Formula  Symmetry  Case  Theory  Result
Rb2KLaF6  No. 14  -  ML-r2SCAN  n-type DOS effective mass 0.54 m_0
YAlCO  No. 166  temperature: 300 K  ML-r2SCAN  phonon thermal diffusivity 6.7 mm²/s
Mg3Zr2Ge7  No. 65  -  ML-r2SCAN  energy width ΔE of the hyperbolic window 0.000 eV
SrPtSi2  R-3m  -  ML-r2SCAN  interband imaginary permittivity ε″ at 1 eV 14.8
LiCoIn2F6  No. 164  -  ML-r²SCAN shifted to the HSE06 gap  Δn(589 nm) 0.032
Ge2CBr3Cl3O2  No. 164  temperature: 300 K  ML-r2SCAN  κ_L along c 0.45 W/m-K
Cr3BaIr4  No. 123  -  ML-r2SCAN  elastic modulus c12 85 GPa
Cs6GaSb3  P21/m  (100) surface  ML-r²SCAN+rVV10  predicted surface band gap 0.72 eV
La4MnOS6  No. 186  -  ML-r2SCAN  F_vib including zero-point energy at 600 K -155 meV/atom
Co4Sc3Cr2Nb3O16  No. 1  -  ML-r2SCAN  magnetic moment per atom 0.004 Bohr magnetons per atom
AgInS2(101) [I-42d] on top of KNbO3(100) [Amm2]  -  -  ML-r²SCAN+rVV10  interfacial dipole 2.77 eV
YZn2AsN4  No. 121  -  ML-r²SCAN shifted to the HSE06 gap  predicted absorption threshold measured from the band-gap energy 0.377 eV